# Neural-network predictions for materials that may not exist (not calculations)

When Cu2C2N3H2Br2 (Fmm2, #42) is calculated with ML-r2SCAN meta-GGA, the CBM effective mass is 8.3 m_e. We ran ML-r2SCAN+U+rVV10 on MnNi2I6 (P-31m, #162) and found that its CBM effective mass is 3.3 m_e.